Estimated by a model fitted to DFT

formula; theory; remark; ideal work of separation [J/m²]
TiAl(101) on MoC(10−10) (tungsten carbide structure); ML-estimated r2SCAN+rVV10; this method has passed no lab check, and failed one on pairs that react; 4.8
Pm-3m BaSnO3(100) on P212121 GeF2(011); ML-estimated r2SCAN+rVV10; -; 1.1
CrCl₃(0001) (R-3) on a Li₂Se(110) (Fm-3m) substrate; ML-estimated r2SCAN+rVV10; -; 0.2
YPt₃(110) (Pm-3m) on a LaCuOS(001) (P4/nmm) substrate; ML-estimated r2SCAN+rVV10; this method failed a lab check: work of separation; 2.6